Learned estimates of DFT results (not simulated directly):

ML-r2SCAN predicts that Sn2AuZr6 (space group P-62m) has a plasma frequency of 3.3 eV.
ML-r2SCAN gives Mn5Y12C15 (space group P-62m) a plasma frequency of 1.4 eV.